Rough figures, taken from calculations and perturbed at random

approximate HSE run on sapphire (alumina), Sn_Al defect finished: (+/-) transition level above the valence band = 5.6 eV
approximate HSE run on wurtzite GaN [P63mc], Li on Ga's site next to Mg on Ga's site finished: (2-/3-) triple acceptor level above the valence band = 2.13 eV
approximate HSE run on monoclinic zirconia [No. 14], (Vac_O + H_i) complex (remark: the atom fills the vacancy) finished: (0/-) acceptor level above the valence band = 5.05 eV
approximate HSE run on 4H-silicon carbide, complex of magnesium replacing silicon and vanadium replacing silicon finished: (-/2-) double acceptor level above the valence band = 2.31 eV
approximate HSE run on cubic diamond (carbon), S_C defect finished: (2+/+) double donor level above the valence band = 2.71 eV
approximate HSE run on monoclinic hafnium oxide [No. 14], (Ba_Hf + F_i) complex (remark: Ba_Hf–F_i can rearrange into a lower defect) finished: (0/-) acceptor level above the valence band = 0.78 eV
approximate HSE run on InGaZnO4 [P2/m], Mg on Zn's site next to W on In's site, an ordered alloy (remark: Mg_Zn–W_In(+3) may not be converged) finished: (3+/2+) triple donor level above the valence band = 2.01 eV
approximate HSE run on zircon-type ZrSiO4, (P_Si + Vac_Zr) complex (remark: P_Si–v_Zr can rearrange into a lower defect) finished: (-/3-) transition level above the valence band = 1.99 eV